A fitted model's guesses for possibly hypothetical materials (not first-principles results):

ML-r2SCAN+rVV10 predicts that Ta(111)/DyCl$_3$(001) (remark: this method failed a lab check) has a work of separation of 0.68 J/m².
ML-r2SCAN+rVV10 gives AgCoO$_2$(10$\bar{1}$0)/ZnP$_2$(001) (remark: this method failed a lab check) a work of separation of 0.96 J/m².
ML-r2SCAN+rVV10 predicts that RhSi(110)/B$_4$C(010) (remark: this method failed a lab check) has a work of separation of 3.43 J/m².
ML-r2SCAN+rVV10 predicts that Pnma Co2Si(101) on I-42d AgInSe2(101) (remark: this method failed a lab check) has a work of separation of 2.01 J/m².
ML-r2SCAN+rVV10 predicts that NdTe(100)/LuS(100) (remark: this method failed a lab check) has a work of separation of 0.87 J/m².
ML-r2SCAN+rVV10 predicts that P42/mnm Ti2N(210) on P63/mmc Nb2GaC(0001), fit 3 (remark: this method failed a lab check) has a work of separation of 4.11 J/m².
ML-r2SCAN+rVV10 predicts that Fd-3m TiW(100) [bcc (100)] on Fm-3m Cu(100) (remark: this method failed a lab check) has a work of separation of 3.59 J/m².
ML-r2SCAN+rVV10 predicts that FeRh(100)/Pt$_2$B(0001) (remark: this method failed a lab check) has a work of separation of 4.06 J/m².
ML-r2SCAN+rVV10 predicts that Dy(10$\bar{1}$1)/TiSi$_2$(010) [Cmcm] (remark: this method failed a lab check) has a work of separation of 3.73 J/m².
ML-r2SCAN+rVV10 predicts that MoB(001)/Cu$_3$TaTe$_4$(100) (remark: this method failed a lab check) has a work of separation of 1.16 J/m².
ML-r2SCAN+rVV10 predicts that BeTe(111)B/GeS$_2$(001) (remark: this method failed a lab check) has a work of separation of 0.34 J/m².
ML-r2SCAN+rVV10 predicts that LaAsTe(001)/AgInO$_2$(01$\bar{1}$2) (remark: this method failed a lab check) has a work of separation of 1.16 J/m².